Estimates for ideal, clean interfaces

| Crystal | Functional | Remark | Work of separation [J/m^2] |
|---|---|---|---|
| antiperovskite Ti3AlN(111) on a cuprite Cu2O(111) substrate | ML-r²SCAN+rVV10 | this method failed a lab check: work of separation | 4.3 |
| rock-salt LiI(110) on an orthorhombic BaPbO3(121) substrate | ML-r²SCAN+rVV10 | - | 0.76 |
| cubic Fe3O4(100) on an orthorhombic ThS2(100) substrate | ML-r²SCAN+rVV10 | this method failed a lab check: work of separation | 1.14 |
| L12 ScRh3(111) on an α2-Ti3Al(0001) substrate | ML-r²SCAN+rVV10 | - | 5.36 |
| cubic NaBr(100) on a tetragonal SrMoO4(001) substrate | ML-r²SCAN+rVV10 | - | 0.31 |
| CrB-type NiB(110) on a tetragonal Zr9S2(101) substrate | ML-r²SCAN+rVV10 | - | 4.55 |
| sillenite Bi12GeO20(100) on a tetragonal AgTaF6(001) substrate | ML-r²SCAN+rVV10 | - | 0.79 |
| bcc Cr(110) on a hexagonal LaGa2(10-12) substrate | ML-r²SCAN+rVV10 | - | 2.73 |
| B2 VTc(100) on a rhombohedral KPrS2(10-14) substrate | ML-r²SCAN+rVV10 | this method failed a lab check: work of separation | 1.6 |
| P42/mnm MoO2(101) on P63/mmc Tm(10-10) | ML-r²SCAN+rVV10 | - | 4.48 |
| orthorhombic Pt2Ge3(100) on a rutile RuO2(100) substrate | ML-r²SCAN+rVV10 | - | 2.07 |
| Im-3m Ta(111) on Pm-3m PrCd(111) | ML-r²SCAN+rVV10 | - | 2.84 |
| hexagonal CuS(0001) on a fcc Pt(100) substrate | ML-r²SCAN+rVV10 | - | 2.28 |
| Pm-3m Ti3AlC(100) on Fm-3m KH(100) | ML-r²SCAN+rVV10 | this method failed a lab check: work of separation | 0.89 |
| orthorhombic CrB(010) on a bcc K(100) substrate | ML-r²SCAN+rVV10 | - | 1.21 |
| P63/mmc Nb2GaC(0001) on I41/amd HfSiO4(101) | ML-r²SCAN+rVV10 | this method failed a lab check: work of separation | 1.87 |